Approximate values: calculated results with some random noise added.

For the a-Ti0.50(Si,Ge)0.50/Si0.5Ge0.5 interface with P replacing Ge at site 3 of the amorphous film (1 Ti and 3 Ge neighbours, sample 11), the approximate r2SCAN (VASP, relaxed) change in n-type Schottky barrier height is about -0.03 eV.
For Si0.5Ge0.5 on Ge(001) with a substitutional S impurity (Ge or Si site) at the interface (impurity sheet density 1.55×10¹⁴ cm⁻²) (remark: the alloy is an ordered stand-in), approximate HSE06 gives the solute partitioning energy from germanium into Si0.5Ge0.5 as -0.27 eV.
The pairing energy for neutral pair from neutral constituents (energy cost of separating the pair) for a complex of strontium-site sodium and the oxygen vacancy (Na_Sr–V_O) in antiferrodistortive SrTiO3 (remark: sensitive to the host's soft mode; the perfect host can distort, which the reference lacks), according to approximate HSE06, is 3.25 eV.
Question: For the AuGa2/c-BN(110) interface (remark: this method failed its lab check), what is the hole Schottky barrier in approximate r2SCAN with HSE06 band edges? Answer: about 3.7 eV.
Going by approximate HSE06, the pairing energy for neutral pair from neutral constituents (energy cost of separating the pair) for S on C's site next to Sn on C's site in C (Fd-3m) (remark: S_C–Sn_C(0) has rearranged away from the named sites; the host may rearrange around S_C–Sn_C(0); S_C–Sn_C(0) may not be converged) should be about 0.1 eV.
For the valence-band offset (In0.0625Ga0.9375Sb minus AlSb) for Ga0.9375In0.0625Sb/AlSb, strained to InAs0.8125Sb0.1875 (001), the approximate HSE06 with spin–orbit coupling value is about 0.4 eV.
The short answer is that the approximate HSE06 with spin–orbit coupling valence-band offset (MgS minus ZnSe) for MgS/ZnSe, strained to GaAs (001) is about -1.70 eV.
